Surrogate-model predictions

P63/mmc Ru(10-10) on Fddd RuAl2(111) by ML-estimated r2SCAN+rVV10 (remark: this method failed a lab check: work of separation) -> work of separation 4.04 J/m²
V3Ge (110) with a NbRh3 (110) overlayer by ML-estimated r2SCAN+rVV10 -> work of separation 6.2 J/m²
Fm-3m Pd(111) on I41/amd SrCu2O2(100) by ML-estimated r2SCAN+rVV10 (remark: this method failed a lab check: work of separation) -> work of separation 1.76 J/m²
Tm (10-10) with a ScB2 (11-20) overlayer by ML-estimated r2SCAN+rVV10 -> work of separation 3.86 J/m²
KLaO2 (10-14) with a Ti (0001) overlayer by ML-estimated r2SCAN+rVV10 (remark: this method failed a lab check: work of separation) -> work of separation 1.27 J/m²
Pnma Ru4Si3(001) on I4/mmm TiAl3(112) by ML-estimated r2SCAN+rVV10 -> work of separation 3.79 J/m²
K2S (111) with a Ti3InN (111) overlayer by ML-estimated r2SCAN+rVV10 (remark: this method failed a lab check: work of separation) -> work of separation 0.41 J/m²
BiOF (001) with an YIr2 (111) overlayer by ML-estimated r2SCAN+rVV10 (remark: this method failed a lab check: work of separation) -> work of separation 1.57 J/m²
YZn (100) with a Gd2BiO2 (001) overlayer by ML-estimated r2SCAN+rVV10 -> work of separation 2.71 J/m²
interface between CuAu (101) and N-terminated tungsten carbide-type TaN (0001) by ML-estimated r2SCAN+rVV10 (remark: this method has passed no lab check, and failed one on pairs that react) -> work of separation 2.07 J/m²
V3Ge (100) with a Nb3Sn (100) overlayer by ML-estimated r2SCAN+rVV10 -> work of separation 3.96 J/m²
PtTe (0001) with an Ag (100) overlayer by ML-estimated r2SCAN+rVV10 -> work of separation 1.19 J/m²
IrF3 (01-12) with a LaTaO4 (001) overlayer by ML-estimated r2SCAN+rVV10 -> work of separation 1.34 J/m²
CdO (100) with a NdTe (100) overlayer by ML-estimated r2SCAN+rVV10 (remark: this method failed a lab check: work of separation) -> work of separation 1.52 J/m²
ScB2 (0001) with a BaPd (010) overlayer by ML-estimated r2SCAN+rVV10 -> work of separation 2.04 J/m²
RuSb2 (110) with a K2Te (110) overlayer by ML-estimated r2SCAN+rVV10 -> work of separation 0.47 J/m²
LaGaO3 (100) with a TiW (110) [bcc (110)] overlayer by ML-estimated r2SCAN+rVV10 (remark: this method failed a lab check: work of separation) -> work of separation 2.87 J/m²
Si3Ge (112) [diamond structure (110)] with a ZrRh3 (110) overlayer by ML-estimated r2SCAN+rVV10 (remark: this method failed a lab check: work of separation) -> work of separation 4.63 J/m²
CaF2 (111) with an Au2O3 (100) overlayer by ML-estimated r2SCAN+rVV10 -> work of separation 0.42 J/m²
WN (0001) with a monoclinic MoO2 (100) overlayer by ML-estimated r2SCAN+rVV10 -> work of separation 3.35 J/m²
Ba2ZnSb2 (010) with a fcc Co (100) overlayer by ML-estimated r2SCAN+rVV10 (remark: this method failed a lab check: work of separation) -> work of separation 1.53 J/m²
Sr3Sn2O7 (100) with a CuBSe2 (110) overlayer by ML-estimated r2SCAN+rVV10 -> work of separation 0.37 J/m²
Pm-3m MgAu(110) on Pnnm CuSe2(101) by ML-estimated r2SCAN+rVV10 -> work of separation 1.24 J/m²
InI (001) with a Cr2AlC (0001) overlayer by ML-estimated r2SCAN+rVV10 (remark: this method failed a lab check: work of separation) -> work of separation 1.62 J/m²